ML-r2SCAN+rVV10 gives a-Ga36As21Te43 (remark: a learned potential made the glass) an E_form of -0.22 eV/atom.
ML-r2SCAN+rVV10 gives amorphous 71.8SiO2·17.3Al2O3·10.9P2O5 (remark: a learned potential made the glass) an E_form of -2.90 eV/atom.
ML-r2SCAN+rVV10 gives a-Ge4Te59Se37 (remark: a learned potential made the glass) an E_form of 0.09 eV/atom.
ML-r²SCAN predicts that Ti71Co18Si11 amorphous alloy (remark: a learned potential made the glass) has an E_form of -0.22 eV/atom.